Machine-learning estimates, not calculations

- Fm-3m La (111)/P63/mmc CaIn2P2 (0001) stack: ML-estimated r2SCAN+rVV10 (remark: this method failed a lab check: work of separation) work of separation W_sep 2.37 J/m2
- Pnnm CuSe2(101) on I41/amd ZrSiO4(110): ML-estimated r2SCAN+rVV10 (remark: this method failed a lab check: work of separation) work of separation W_sep 0.3 J/m2